Neural-network predictions for real and hypothetical materials (not simulated directly):

RhThSb [F-43m] was studied in ML-r2SCAN (remark: without LO-TO splitting), where its highest Γ-point phonon frequency equals 148 1/cm. Ti5Si3 on GaN(0001) was studied in ML-r2SCAN, where its specific interface energy γi equals 0.38 J/m^2. Within ML-r2SCAN, Ag2RuSc5 [Pbam] is found to have an enthalpy of formation of -0.30 eV per atom. a FeCsBr4(100) slab [Pnma] (from the bulk band edges) was studied in ML-r2SCAN+U+rVV10, where its E_vac − E_VBM equals 6.83 eV.